Values estimated by a neural network for known or invented materials

[ML-r²SCAN and r²SCAN+rVV10] monoclinic BaZnSb (C2/m, no. 12): static ε_r = 20.7
[ML-r²SCAN] orthorhombic Ag2W2O7 (Cmce, no. 64): static ε_r = 12.4
[ML-r²SCAN] triclinic Ba3Ga3TaGe2O14 (P-1, no. 2): static ε_r = 11.7
[ML-r²SCAN] CaBeB2O5 (C2): static ε_r = 8.3